Estimated by a model fitted to DFT

When a Ni(001)/TiB(101) stack is calculated with estimated r2SCAN+rVV10 (remark: this method has passed no lab check, and failed one on pairs that react), the work of separation is 4.46 J/m². When cubic BeS(110) covered by cubic Sr3SnO(110) is calculated with estimated r2SCAN+rVV10 (remark: this method failed a lab check: work of separation), the work of separation is 0.52 J/m². We ran estimated r2SCAN+rVV10 on NaCl-type NdSb(100) covered by rock-salt TbAs(100) and found that its work of separation is 1.04 J/m². We ran estimated r2SCAN+rVV10 on γ′-Cu3Al(100) covered by antiperovskite Ti3AlC(111) and found that its work of separation is 3.56 J/m². We ran estimated r2SCAN+rVV10 on trigonal MgBr2(0001) covered by hexagonal ZnS(0001)A and found that its work of separation is 0.13 J/m². When P42/mnm MgF2(101) on Pnma ScAlO3(001) is calculated with estimated r2SCAN+rVV10, the work of separation is 1.19 J/m². We ran estimated r2SCAN+rVV10 on C2/m CuAl(11-2) on I4/mcm Zr2Ni(101) and found that its work of separation is 3.5 J/m². When palmierite-type Sr3V2O8(0001) covered by pyroxene-type BiGaO3(010) is calculated with estimated r2SCAN+rVV10, the work of separation is 0.81 J/m². When tetragonal Tb2O2Te(101) covered by rhombohedral As(0001) is calculated with estimated r2SCAN+rVV10 (remark: this method failed a lab check: work of separation), the work of separation is 0.45 J/m². We ran estimated r2SCAN+rVV10 on pyrochlore La2Zr2O7(110) covered by tetragonal W2B(101) (remark: this method failed a lab check: work of separation) and found that its work of separation is 1.52 J/m². We ran estimated r2SCAN+rVV10 on α-Pt2Si(101) covered by tetragonal Mo5Ge3(110) and found that its work of separation is 3.26 J/m². We ran estimated r2SCAN+rVV10 on a Re(0001)/Li3PO4(110) stack (remark: this method failed a lab check: a work of adhesion's change between two substrates) and found that its work of separation is 0.67 J/m². We ran estimated r2SCAN+rVV10 on hexagonal CaIn2P2(10-12) covered by hexagonal Zr5Al3C(10-11) (remark: this method failed a lab check: work of separation) and found that its work of separation is 2.4 J/m². When monoclinic TiS3(001) covered by TaN(10-11) [P-6m2] is calculated with estimated r2SCAN+rVV10 (remark: this method failed a lab check: work of separation), the work of separation is 3.49 J/m². We ran estimated r2SCAN+rVV10 on cubic SrMg(100) covered by tetragonal Sn(110) and found that its work of separation is 1.84 J/m². When tetragonal Ba2SnO4(001) covered by tetragonal YSi2(001) is calculated with estimated r2SCAN+rVV10 (remark: this method failed a lab check: work of separation), the work of separation is 0.89 J/m². We ran estimated r2SCAN+rVV10 on hexagonal BeO(0001)A covered by hexagonal Ta5N6(0001) (remark: this method failed a lab check: work of separation) and found that its work of separation is 4.11 J/m². We ran estimated r2SCAN+rVV10 on cubic LiI(110) covered by tetragonal Nb5Te4(100) (remark: this method failed a lab check: work of separation) and found that its work of separation is 0.26 J/m². When trigonal CaMg2As2(10-11) covered by fcc Pd(111) is calculated with estimated r2SCAN+rVV10 (remark: this method failed a lab check: work of separation), the work of separation is 1.95 J/m². We ran estimated r2SCAN+rVV10 on cubic TbNiSb(110) covered by fcc Cu(100) (remark: this method failed a lab check: work of separation) and found that its work of separation is 2.37 J/m². We ran estimated r2SCAN+rVV10 on Pm-3n Mo3Si(100) on Fm-3m RbBr(100) (remark: this method failed a lab check: work of separation) and found that its work of separation is 0.78 J/m². When cubic LaP(100) covered by Mn5Si3-type Y5Si3(10-10) is calculated with estimated r2SCAN+rVV10 (remark: this method failed a lab check: work of separation), the work of separation is 1.7 J/m². When fcc Pt(100) covered by cubic LaH2(111) is calculated with estimated r2SCAN+rVV10, the work of separation is 4.04 J/m². When P63/mmc K3P(10-10) on P3221 SiO2(10-10) is calculated with estimated r2SCAN+rVV10, the work of separation is 1.72 J/m².